Estimates, from a fitted model

For each compound: ML-estimated Young modulus [GPa]; ML-estimated thermal conductivity [W/(cm K)]; ML-estimated average atomic volume [Å³ per atom]; ML-estimated bulk modulus K [GPa]
As<sub>2</sub>S<sub>6</sub>Ta<sub>3</sub> (P6<sub>3</sub>/mcm, no. 193) = 119 0.032 18.82 97
HfNNd<sub>4</sub>Zr<sub>4</sub> = 86 0.049 25.0 69
Cu<sub>2</sub>MgY = 71 0.30 18.38 72
C<sub>9</sub>Cs<sub>4</sub>Se<sub>9</sub> = 13.6 0.013 28.1 10.4
C<sub>5</sub>Nb<sub>4</sub>Zr = 473 0.38 11.36 276
H<sub>2</sub>P = 11.5 0.052 13.60 6.3
Ti<sub>0.6</sub>Nb<sub>0.4</sub>C<sub>0.98</sub> (Fm-3m, no. 225) = 499 0.38 10.68 264
BSeTi<sub>2</sub> = 232 0.24 14.15 148
LiYGe = 115 0.030 20.2 64
Ag<sub>2</sub>AlV = 113 0.20 15.95 115
Ta<sub>0.95</sub>Ti<sub>0.05</sub>C<sub>0.98</sub> = 512 0.44 10.99 345
Ni<sub>2</sub>Sn = 138 0.30 13.53 156
K3Ti6V4B7 = 142 0.23 15.39 80
Ti<sub>5.3</sub>AlCo<sub>0.7</sub>SiC<sub>4</sub> = 301 0.12 11.84 178
Ga<sub>6</sub>Ni<sub>6</sub>Pr = 166 0.21 14.10 133
Al<sub>2</sub>AsNiTi<sub>3</sub> = 227 0.053 15.05 140
C9Cr8NTi2 = 361 0.09 9.14 261
Zr<sub>0.1</sub>Hf<sub>0.9</sub>C<sub>0.82</sub> = 383 0.30 13.55 220
SnBMo (Cmcm) = 251 0.20 14.34 168
CPt = 215 0.25 11.67 234
Er<sub>0.667</sub>Yb<sub>0.5336</sub>Sm<sub>0.1334</sub>Lu<sub>0.667</sub>Si<sub>2</sub>O<sub>7</sub> = 189 0.040 12.68 153
Nb<sub>2</sub>O<sub>23</sub>Sr<sub>9</sub>Te<sub>3</sub> = 145 0.012 14.10 108
Fe0.94Ni0.06 = 189 0.59 11.84 152
CoGaNi = 183 0.20 11.68 174